# Estimates from a network trained on simulations for real and hypothetical materials

* amorphous SiO2/HfO2 with a mixed-oxide dipole layer (75% Ag, 25% Na): ML-r2SCAN (remark: a learned potential made the glass; this method failed a lab check; the HfO2 is largely crystalline) shift in threshold voltage -1.137 V
* amorphous SiO2/HfO2 with a mixed-oxide dipole layer (50% Ra, 50% Yb): ML-r2SCAN (remark: a learned potential made the glass; this method failed a lab check; the HfO2 is largely crystalline) shift in threshold voltage -0.773 V
* a-SiO2/PO_x/a-HfO2: ML-r2SCAN (remark: a learned potential made the glass; this method failed a lab check; the HfO2 is largely crystalline) shift in threshold voltage -0.478 V
* a-SiO2/a-HfO2 (oxide layer: 50% Ce + 50% Yb, 3.6×10¹⁴ cations/cm²): ML-r2SCAN (remark: a learned potential made the glass; this method failed a lab check; the HfO2 is largely crystalline) shift in threshold voltage -0.345 V